Task: estimate the ML-r²SCAN+U and HSE06 result for ZnNi₂MoO₆ (R3, no. 146).
Answer: largest longitudinal g 124 mV m/N

Task: estimate the ML-r²SCAN+rVV10 and r²SCAN result for GaSeF (P3m1).
Answer: largest longitudinal g 139 mV m/N

Task: estimate the ML-r²SCAN result for Sc₅AgS₈ (I4̄, no. 82).
Answer: largest longitudinal g 41 mV m/N

Task: estimate the ML-r²SCAN result for Be₂Sn₂As₃Sb (C2, no. 5).
Answer: largest longitudinal g 9 mV m/N

Q: What does ML-r²SCAN give for Sr₂ScGaS₅ (Cmc2₁, no. 36)?
A: The largest longitudinal g is 30 mV m/N.

Q: What does ML-r²SCAN give for Sm₃Bi₅O₁₂ (I4̄3m, no. 217)?
A: The largest longitudinal g is 14 mV m/N.

Task: estimate the ML-r²SCAN+rVV10 and r²SCAN result for Ag2Ga2Se3S (C2).
Answer: largest longitudinal g 74 mV m/N

Q: What does ML-r²SCAN+U and HSE06 give for SrMnSO₆ (P312, no. 149)?
A: The largest longitudinal g is 22 mV m/N.